Estimates from a network trained on simulations (not simulated directly)

ML-DFT (r2SCAN) gives TaTi4Ir5 (P4/mmm) a lowest plasmon of 13.0 eV.
ML-DFT (r2SCAN) gives trigonal Cu2Ni6Co2H5 (P-3m1, trigonal) a lowest plasmon of 15.0 eV.
ML-DFT (r2SCAN) predicts that Sc5Co2Pd2 (C2/m) has a lowest plasmon of 12.2 eV.
ML-DFT (r2SCAN) gives Y2FeCo10 (P21/m) a lowest plasmon of 11.8 eV.
ML-DFT (r2SCAN) predicts that orthorhombic Sn4CaLa (Pbam, orthorhombic) has a lowest plasmon of 12.9 eV.
ML-DFT (r2SCAN) predicts that monoclinic Ga7Pt4Ca3 (C2/m, monoclinic) has a lowest plasmon of 13.9 eV.
ML-r²SCAN+rVV10 predicts that tetragonal InBiGe2Se4 (I4mm, tetragonal) has a lowest plasmon of 16.1 eV.
ML-DFT (r2SCAN) predicts that orthorhombic Bi3Cu2Zn2Ca3As (Cmmm, orthorhombic) has a lowest plasmon of 13.1 eV.